V₁₈Ga₂Tc₃NiRu₄ (space group R3̄m, rhombohedral), (0001) surface plane / an ML model of the study of adsorption in HSE06 (starting from r2SCAN's structures) / adsorption energy E_ads of OH calculated with the HSE06 hybrid functional -1.65 eV
ZnGa2Te9Pd6 (space group R3m), (01-15) surface / an ML model of the study of adsorption in HSE06 (starting from r2SCAN+rVV10's structures) / HSE06 adsorption energy of S 0.04 eV
Lu₂RuO₅ (space group Cm, monoclinic), (101) surface plane / ML-BEEF-vdW, on RPBE's structures / ΔE_ads of N* (DFT, BEEF-vdW) 0.94 eV
ScCuZn5 (space group P4/mmm), (001) surface / ML-r2SCAN / E_ads(O) from r2SCAN -0.63 eV